At the ML-r2SCAN+rVV10 level, the (101) surface plane of SrSnO<sub>3</sub> (strontium tin oxide) (space group Pnma, #62) shows an ionization potential (IP) of 5.13 eV.